Neural-network predictions for materials that may not exist.

Within ML-HSE06 + SOC, the Al0.0625Ga0.9375As–AlAs0.5P0.5 heterointerface grown on InAs(001) (remark: this method failed a lab check) is found to have a barrier height for electrons going from Al0.0625Ga0.9375As to AlAs0.5P0.5 of 0.30 eV. Within an ML model of a dielectric-dependent hybrid + SOC, the AgNbO3–Ba0.5Sr0.5GeO3 heterointerface grown on PbSnO3(001) (remark: this method failed a lab check) is found to have a barrier height for electrons going from AgNbO3 to Ba0.5Sr0.5GeO3 of -1.23 eV. Within ML-r2SCAN, a Hf2Au contact on InGaP2(001) is found to have an interfacial energy per unit area (γ_int) of -0.16 J m-2. Within ML-r2SCAN+rVV10, In(101) on a Ti2N(111) substrate (remark: this method failed a lab check) is found to have a work of interfacial separation per unit area of 1.85 J m-2. Within ML-r2SCAN, a TiAl2 contact on Si(110), with Ge segregation is found to have an interfacial energy per unit area (γ_int) of 0.91 J m-2. trigonal W2TaLa2C4 (P-31m) was studied in ML-r2SCAN, where its intrinsic resistivity at 300 K equals 66 uOhm cm. The (11-20) surface of CoO2 (P63/mmc) was studied in ML-r2SCAN, where its γ_surf equals 1.40 J m-2. Within ML-r2SCAN+rVV10, amorphous 81SrO-16.1K2O-3B2O3 (mol%) (remark: a learned potential made the glass) is found to have a formation energy per atom (E_form) of -2.54 eV per atom. a Rh(100) contact to single-layer WSSe (Se side down) was studied in ML-r2SCAN+rVV10, where its unrelaxed work of adhesion equals 1.38 J m-2. Within ML-r2SCAN, the (100) surface of Sn2B2Bi4O13 (Pba2) is found to have a valence band maximum below the vacuum level of 6.33 eV. Within ML-HSE06, Mg incorporated on the Ga sublattice in hexagonal GaAs (gallium monoarsenide) (P6_3mc) (remark: further charges may be stable) is found to have a (0/−1) thermodynamic transition level above the valence band edge of 0.03 eV. Within ML-r2SCAN+rVV10 with HSE06 band edges, the orthorhombic AlGaN2(100) [wurtzite (11-20)]/spinel ZnRh2O4(110) heterojunction is found to have a barrier height for holes going from AlGaN2 to ZnRh2O4 of -0.36 eV. amorphous Ga5Ti4Se61Te30 was studied in ML-HSE06 (remark: a learned potential made the glass), where its estimated electronic band gap ignoring tail states equals 1.51 eV. F incorporated on the O sublattice in monoclinic Zn2V2O7 (zinc pyrovanadate) (C2/c) was studied in ML-r2SCAN with HSE06 band edges (remark: further charges may be stable), where its (+1/0) thermodynamic transition level above the valence band edge equals 2.55 eV. Within ML-r2SCAN, V in an hcp Co matrix (T = 400 K) is found to have a grain-boundary segregation free energy ΔG_seg of -0.18 eV. Within ML-r2SCAN+rVV10, amorphous 69.4ZnO-26.9WO3-3.6In2O3 (mol%) (remark: a learned potential made the glass) is found to have a formation energy per atom (E_form) of -1.87 eV per atom.